Values estimated by a neural network for possibly hypothetical materials

Rb₄Ac₈Al₃InS₁₅O₅ (P1̄) by ML-HSE06 with spin-orbit coupling where it matters, averaged at 300 K, over all directions → average hole effective mass (HSE06) 3.17 mₑ
ErRh₃B₂ (P6/mmm), neutral vacancy on the Rh sublattice (V(Rh)), Rh-rich chemical potentials by ML-r2SCAN → ΔEf 2.55 eV
Mg₂Ta₂O₇ (C2/m), vacancy on the O sublattice (V(O)) by ML-DD-RSH-CAM (remark: further charges may be stable) → (1+/0) CTL above the VBM 5.44 eV
K₃LiZn₂Ge₂O₈ (Pca2₁), temperature: 300 by ML-r2SCAN+rVV10 → isotropic average of the lattice thermal conductivity tensor at 300 K without isotopic disorder (phonon Boltzmann equation, r2SCAN meta-GGA) 1.18 W/m·K
(210) Ni₂SnSi surface (Pbcm) by ML-r2SCAN → workfunction 4.63 eV
CuAu(101) on NiSi(111) (MnP structure) by ML-r2SCAN+rVV10 (remark: this method failed a lab check) → work of separation W_sep 2.65 J m-2
β-(AlₓGa₁₋ₓ)₂O₃ (x = 0.625)–β-(AlₓGa₁₋ₓ)₂O₃ (x = 0.75) heterointerface (substrate: β-Ga₂O₃(010)) by an ML model of a dielectric-dependent hybrid + SOC (remark: this method failed a lab check) → conduction band step from the first layer to the second layer 0.18 eV
glassy hafnium aluminum tantalum zirconium oxide (Hf₀.₃₄Al₀.₃₁Ta₀.₂₄Zr₀.₁₁O₁.₉₆₅) by ML-r2SCAN with HSE06's shift (remark: a learned potential made the glass; this method failed a lab check) → estimated Tauc gap energy ET 4.99 eV
Sc₃Zr₃FeInBi (P6̄) by ML-r2SCAN+rVV10 (remark: without LO-TO splitting) → highest optical phonon frequency at Γ 243 cm-1
Mg(BrO₃)₂·H₂O (C2/c) by ML-r2SCAN → hole effective mass mh* 5.6 mₑ
La₂CoZnAs₂O₂ (P4̄m2) by ML-r2SCAN → estimated energy gap 0.00 eV
Sn3O4 (P42/mbc), S on O's site, in the growth that favours it most by ML-r2SCAN with HSE06 band edges (remark: further charges may be stable) → formation energy (EF = Eg/2) 1.03 eV
BaCaNi₄V₄O₁₆ (I4̄c2) by ML-HSE06, on the structure from r2SCAN+U → optical dielectric constant ε∞ calculated with HSE06 4.16
Bi₄As₃Te (Pm) by ML-r2SCAN+rVV10 → modulus of rigidity 15.6 GPa
solid solution of tellurium in copper at a temperature of 700 K by ML-r2SCAN → free energy of grain boundary segregation -0.93 eV
Na₂SnTe₂S (Cmc2₁), vacancy on the Na sublattice (V(Na)) by ML-DD-RSH-CAM (remark: further charges may be stable) → (0/1-) CTL above the VBM 0.68 eV
Ba₂ZnN₂(110) [I4/mmm] on TiO₂(101) [P4₂/mnm], coincidence cell 2 by ML-r2SCAN+rVV10 with HSE06 band edges → valence band step from the substrate to the film 2.15 eV
β-(InₓGa₁₋ₓ)₂O₃ (x = 0.25)–β-AlInₓGa₁₋ₓO₃ (x = 0.5) heterointerface (substrate: β-AlIn₀.₅Ga₀.₅O₃(001)) by an ML model of a dielectric-dependent hybrid + SOC (remark: this method failed a lab check) → valence band step from the second layer to the first layer 0.13 eV
glassy Si₃₁.₈Al₄.₃O₅₁.₁N₁₂.₈ by ML-r2SCAN (remark: a learned potential made the glass) → zero-frequency dielectric constant 4.99
C-terminated antiperovskite-type Ti₃AlC(001) covered by Ir(111) by ML-r2SCAN+rVV10 (remark: this method failed a lab check) → work of separation W_sep 4.88 J m-2
Ca2CdWO6 (P21/c), (100) surface by ML-r2SCAN → surface energy per unit area 1.11 J m-2
(114) SrBi₂Se₂F₄ surface (I4/mmm) by ML-r2SCAN → VBM depth below vacuum 5.31 eV
Na₂Ag₃AuO₄ (P4̄3m) by ML-r2SCAN → hole effective mass mh* 1.55 mₑ
(NH₄)₂SiSb₄O₁₃ (P1̄) by ML-r2SCAN+rVV10 → hole effective mass mh* 9.7 mₑ
Fm-3m Ni(100) on I-42d CuPN2(101) by ML-r2SCAN+rVV10 (remark: this method failed a lab check) → work of separation W_sep 3.04 J m-2
glassy Se-As-Ge (40 at.% As and 18 at.% Ge, balance Se) by ML-r2SCAN with HSE06's shift (remark: a learned potential made the glass; this method failed a lab check) → estimated Tauc gap energy ET 1.27 eV
a-HfO₂ with a crystalline AlNb overlayer, interfacial oxygen 2 nm⁻² by ML-r2SCAN (remark: a learned potential made the glass) → unrelaxed work of adhesion 2.87 J m-2
LaNi3Zn9 (C2/m) by ML-r2SCAN → modulus of rigidity 42.6 GPa
Re(0001) on HfO2(−111) (baddeleyite structure) by ML-r2SCAN+rVV10 with HSE06 band edges → electron injection barrier 2.03 eV
V₄Mn₅Al (P4/mmm) by ML-r2SCAN → electron-phonon resistivity at 300 K 24.1 micro-ohm cm
PtAl2 on InAlP2(001) by ML-r2SCAN with HSE06 band edges (remark: this method failed a lab check) → electron injection barrier 1.18 eV
MgSnAsP (I2₁2₁2₁), Sb at the Sn position (Sb(Sn)) by ML-r2SCAN+rVV10 with HSE06 band edges (remark: further charges may be stable) → (1+/0) CTL above the VBM 1.38 eV